{"formula": "amorphous Fe50Al40Zr10 oxynitride with 48% N", "xc": "ML-DFT (r2SCAN)", "remark": "a learned potential made the glass", "static dielectric constant ε_0": 15}
{"formula": "Hf4Sc2Ga9Fe2Ru", "sg": "R3m", "xc": "ML-DFT-PBEsol", "predicted band gap E_g [eV]": 0.0}
{"formula": "AlGaCu2Sn3", "sg": "P2_1/m", "xc": "ML-DFT (r2SCAN)", "plasma frequency ω_p [eV]": 6.1}
{"formula": "film of aluminum(001) on yttrium orthoaluminate (010)", "xc": "ML-r2SCAN+rVV10 with HSE06 band edges", "φ_Bn [eV]": 3.2}
{"formula": "crystalline HfTl deposited on a-Al2O3", "xc": "ML-DFT (r2SCAN)", "remark": "a learned potential made the glass", "unrelaxed work of separation [J/m2]": 2.0}
{"formula": "AlVSbO6", "sg": "P-1", "xc": "ML-r2SCAN+U", "ΔH_f [eV/atom]": -2.4}
{"formula": "SiO2/HfO2 (amorphous, dipole layer: Cs oxide)", "xc": "ML-DFT (r2SCAN)", "remark": "a learned potential made the glass; this method failed a lab check; the HfO2 is largely crystalline", "threshold voltage shift ΔV_th [V]": -2.19}
{"formula": "two-layer Fe3Te4 slab", "xc": "ML-r2SCAN+rVV10", "remark": "this method failed a lab check", "interlayer separation energy [J/m2]": 0.39}
{"formula": "ScLiO2", "sg": "P6_3/mmc", "xc": "ML-r2SCAN, quasi-harmonic to first order", "r²SCAN orientation-averaged coefficient of linear thermal expansion at 300 K [×10⁻⁶ K⁻¹]": 16}
{"formula": "In2AsP(110) contacted by Sc2Sb", "xc": "ML-DFT (r2SCAN)", "γ_int [J/m2]": -0.9}
{"formula": "Zn3Mo2O9", "sg": "P2_1/m", "xc": "ML-hybrid DFT (HSE06)", "ion-clamped dielectric constant": 3.3}
{"formula": "ordered Al0.4Ga0.6N", "sg": "R-3m", "case": "(0001) face", "xc": "ML-DFT (r2SCAN)", "specific surface energy [J/m2]": 1.3}
{"formula": "a-SiO2/(Na,Ge)O_x/a-HfO2 (Na:Ge = 75:25 in the interlayer)", "xc": "ML-DFT (r2SCAN)", "remark": "a learned potential made the glass; this method failed a lab check; the HfO2 is largely crystalline", "threshold voltage shift ΔV_th [V]": -1.22}
{"formula": "Sc18Sb6H2IrC9F3", "sg": "P3m1", "xc": "ML-DFT (r2SCAN)", "plasma frequency ω_p [eV]": 2.9}
{"formula": "MgTa2Cd2O8", "sg": "P-1", "case": "temperature: 300", "xc": "ML-DFT (r2SCAN)", "directionally averaged lattice thermal conductivity κ_l at 300 K for a monoisotopic composition (Peierls–Boltzmann equation, r2SCAN) [W/mK]": 3}
{"formula": "Nb2SiS", "sg": "Pmm2", "case": "(100) surface", "xc": "ML-DFT (r2SCAN)", "specific surface energy [J/m2]": 1.8}
{"formula": "TiIrAl", "sg": "P63/mmc", "xc": "ML-DFT (r2SCAN)", "ΔH_f [eV/atom]": -0.9}
{"formula": "Ga2ZrO5", "sg": "P4/nmm", "xc": "ML-DFT (r2SCAN)", "valence-band hole effective mass [m_e]": 2.1}
{"formula": "non-crystalline Ge38Si12Se50 (at.%)", "xc": "ML-r2SCAN+D3", "remark": "a learned potential made the glass", "formation energy [eV/atom]": -0.2}
{"formula": "Cd2Sn3", "sg": "P-3m1", "case": "neutral cadmium vacancy defect, Cd-rich", "xc": "ML-r2SCAN+rVV10", "E_form [eV]": 0.3}
{"formula": "HfPtO4", "sg": "Cmmm", "case": "neutral oxygen vacancy defect, O-rich", "xc": "ML-DFT (r2SCAN)", "E_form [eV]": 3.1}
{"formula": "film of platinum(111) on disilicon dinitride oxide (110)", "xc": "ML-r2SCAN+rVV10 with HSE06 band edges", "φ_Bn [eV]": 4.7}
{"formula": "Ag7Sb", "sg": "P4/mmm", "xc": "ML-DFT-PBEsol", "predicted band gap E_g [eV]": 0.0}
{"formula": "Dy4Zn15B3C2F43", "sg": "P2_1/c", "xc": "ML-hybrid DFT (HSE06)", "remark": "4f levels left out", "predicted band gap E_g [eV]": 4.8}